Surrogate-model predictions (not calculations)

the AlAs/GaAs0.75P0.125Sb0.125 heterojunction, pseudomorphic on GaAs(001) was studied in ML-HSE06 + SOC (remark: this method failed a lab check), where its conduction band discontinuity ΔEc (positive if higher in GaAs0.75P0.125Sb0.125) equals -0.03 eV.
GdMoO3 (Pnma) was studied in ML-r2SCAN+U+rVV10, where its direction-averaged hole mass equals 3.5 m_0.
LaY3Ag12O12 (R-3c, #167) was studied in ML-HSE06, where its predicted energy band gap equals 2.50 eV.
a (2 1 0)-oriented Zr2Cu surface (I4/mmm, #139) was studied in ML-r2SCAN, where its work function Φ equals 3.67 eV.
W6Mn2Al (C2/m, #12) was studied in ML-r2SCAN, where its ωp equals 2.68 eV.
melt-quenched amorphous Se-S-Ge (37 at.% S and 24 at.% Ge, balance Se) was studied in ML-r2SCAN+rVV10 (remark: a learned potential made the glass), where its formation energy E_f equals -0.15 eV/atom.
Within ML-r2SCAN, YPO2(SeO3)2 (P2_1, #4) is found to have an E_f of -1.96 eV/atom.
Within ML-r2SCAN, a (0 1 0)-oriented Ti5As2 surface (C2/c, #15) is found to have a surface energy per unit area of 1.71 J m-2.
Within ML-r2SCAN+rVV10, two-layer Hf5As2Se4 (remark: this method failed a lab check) is found to have a work of separation W_sep of 0.390 J m-2.
La2CeYHf2O10 (Pm, #6) was studied in ML-PBEsol, where its G equals 64 GPa.
SrCd2As2 (P-3m1, #164) was studied in ML-r2SCAN, where its hole effective mass equals 0.36 m_0.
W3Co on amorphous HfO2 was studied in ML-r2SCAN (remark: a learned potential made the glass; this method failed a lab check), where its gate electrode EWF equals 3.95 eV.
Within ML-r2SCAN, a neutral oxygen monovacancy (V_O) in BaSr3Pr6O13 (Iba2, #45) (O-rich) is found to have a defect formation enthalpy ΔHf of 6.42 eV.
A neutral nitrogen monovacancy (V_N) in BeNiN (Pnma, #62) (N-rich) was studied in ML-r2SCAN, where its defect formation enthalpy ΔHf equals 1.70 eV.
Ni2Ge on a β-Ga2O3(010) substrate was studied in ML-r2SCAN, where its interfacial energy γ equals 1.82 J m-2.
Ba16Hf3Ge12SnO48 (I4mm, #107) was studied in ML-HSE06, where its predicted energy band gap equals 3.11 eV.
The (10-10) surface of In2SiTe (P-3m1) was studied in ML-RPBE, where its COOH adsorption energy using the revised PBE functional of Hammer, Hansen and Nørskov equals -0.27 eV.
Within ML-r2SCAN with HSE06 band edges, interstitial Zr in La4Zr3O12 (P1) (remark: further charges may be stable) is found to have a transition level ε(-/0) measured from the VBM of 4.70 eV.
Tc4N2AsP (P2/m, #10) was studied in ML-r2SCAN, where its K0 equals 260 GPa.
Be3BaF8 (Fm-3m, #225) was studied in ML-r2SCAN+U (remark: without LO-TO splitting), where its highest phonon wavenumber at q = 0 (without LO–TO splitting) equals 941 cm^-1.
melt-quenched amorphous As-Se-Ge (25 at.% Se and 17 at.% Ge, balance As) was studied in ML-r2SCAN (remark: a learned potential made the glass), where its low-frequency dielectric constant equals 14.1.
the CdSSe (Se content 43.75%)/AlAsSb (Sb content 87.5%) heterojunction, pseudomorphic on InP(001) was studied in ML-HSE06 + SOC (remark: this method failed a lab check), where its valence band discontinuity ΔEv (positive if higher in CdS0.5625Se0.4375) equals -1.53 eV.
Within ML-r2SCAN, melt-quenched amorphous AlGaON (28 at.% Al, 12.6 at.% Ga, 56.4 at.% O and 3 at.% N) (remark: a learned potential made the glass) is found to have an energy of formation of -2.74 eV/atom.
Within ML-r2SCAN, Mg3In2O6 (Pmc2_1, #26) (remark: without LO-TO splitting) is found to have a highest phonon wavenumber at q = 0 (without LO–TO splitting) of 647 cm^-1.
Mg6Al6Zn2In3Rh (Pmm2, #25) was studied in ML-r2SCAN, where its E_f equals -0.15 eV/atom.
The (010) surface of Cu2ZnSiSe3S (P1) was studied in ML-RPBE, where its CH3 adsorption energy using the revised PBE functional of Hammer, Hansen and Nørskov equals 1.27 eV.
Within ML-r2SCAN+rVV10 with HSE06 band edges, PdTe2(0001) deposited on BiTaO4(100), coincidence cell 2 (remark: this method failed a lab check) is found to have an electron Schottky barrier of 1.60 eV.
Within ML-HSE06, the (010) surface of Mg5Te4S (Immm) (from the bulk band edges) is found to have a valence band maximum below the vacuum level of 4.88 eV.
RbMn3Co2S2O16 (C2/m, #12) was studied in ML-r2SCAN+U, where its K0 equals 72 GPa.
Within an ML model of the study of adsorption in HSE06 (starting from r2SCAN's structures), a (1 1 -1)-oriented MgRhZnCdSb2 surface (Cc, #9) is found to have an OH adsorption energy (HSE06) of -0.67 eV.
The (12-2) surface of SrCo2BF8 (P-1) was studied in ML-r2SCAN, where its work function Φ equals 4.84 eV.
Within ML-r2SCAN, a neutral boron monovacancy (V_B) in B8SbAs7 (F-43m, #216) (B-rich) is found to have a defect formation enthalpy ΔHf of 2.08 eV.